Surrogate-model predictions

Crystal, Symmetry, System, Functional, Remark, Result
monoclinic HfO2, P21/c, As on O's site next to Ca on Hf's site, ML-estimated HSE06, shallow levels aren't counted, transition level below conduction band (+5/+3) 4.55 eV
4H-silicon carbide, P63mc, substitutional Te on the Si site complexed with a vanadium interstitial, surrogate HSE06, shallow levels aren't counted, transition level above valence band (+2/+1) 1.47 eV
alpha-aluminium oxide, R-3c, Li(Al)-Y(Al) pair, surrogate HSE06, -, binding energy (positive if they attract) (Fermi level at the conduction band's bottom) 0.24 eV